Estimates for ideal, clean interfaces

We ran ML-predicted r2SCAN+rVV10 on Fm-3m La(111) on R-3 TiNb3O6(10-11) (remark: this method failed a lab check: work of separation) and found that its ideal work of separation is 2 J/m².
We ran ML-predicted r2SCAN+rVV10 on Fm-3m Xe(110) on P4/nmm AcOCl(001) and found that its ideal work of separation is 0.1 J/m².
We ran ML-predicted r2SCAN+rVV10 on F-43m GaP(110) on Pnma Ca2GeO4(010) and found that its ideal work of separation is 1.1 J/m².
We ran ML-predicted r2SCAN+rVV10 on the CuS(0001)/Mo(100) interface and found that its ideal work of separation is 3.9 J/m².
We ran ML-predicted r2SCAN+rVV10 on the TiH2(101)/TiO2(101) (I41/amd) interface (remark: this method failed a lab check: work of separation) and found that its ideal work of separation is 1.2 J/m².
When the PrH2(111)/PtSn(10-10) interface is calculated with ML-predicted r2SCAN+rVV10, the ideal work of separation is 1.4 J/m².
We ran ML-predicted r2SCAN+rVV10 on the Sr2Nb5O9(001)/CaCrO4(101) interface (remark: this method failed a lab check: work of separation) and found that its ideal work of separation is 1.6 J/m².
We ran ML-predicted r2SCAN+rVV10 on the hexagonal Co(10-11)/Pt(110) interface and found that its ideal work of separation is 4.3 J/m².
We ran ML-predicted r2SCAN+rVV10 on P-3m1 CaI2(0001) on Fm-3m BaO(100) and found that its ideal work of separation is 0.2 J/m².
We ran ML-predicted r2SCAN+rVV10 on the AlF3(0001)/Cr2O3(0001) interface and found that its ideal work of separation is 1 J/m².
When the PtCoO2(0001)/YSi(111) interface is calculated with ML-predicted r2SCAN+rVV10, the ideal work of separation is 5.1 J/m².
We ran ML-predicted r2SCAN+rVV10 on the hexagonal Co(10-10)/Cu(111) interface and found that its ideal work of separation is 3.7 J/m².
When the BaMg2Sb2(0001)/CaAgP(10-10) interface is calculated with ML-predicted r2SCAN+rVV10, the ideal work of separation is 1.3 J/m².
When the ScRh3(111)/HfIr3(111) interface is calculated with ML-predicted r2SCAN+rVV10, the ideal work of separation is 5.4 J/m².
When Zr(0001) on MgSiN2(100) (β-NaFeO2 structure) is calculated with ML-predicted r2SCAN+rVV10 (remark: this method failed its lab check), the ideal work of separation is 2.7 J/m².
When the FeSe2(001)/KBiS2(11-20) interface is calculated with ML-predicted r2SCAN+rVV10, the ideal work of separation is 0.5 J/m².